Predictions of a model fitted to DFT for possibly hypothetical materials (not calculations)

Q: What does ML-r2SCAN give for amorphous Fe48B36Si8P8 (remark: a learned potential made the glass)?
A: The average nearest-neighbor bond length is 2.323 Å.

Task: estimate the ML-r²SCAN+rVV10 result for amorphous Zn60W20N12In8 oxide (remark: a learned potential made the glass).
Answer: average nearest-neighbor bond length 1.940 Å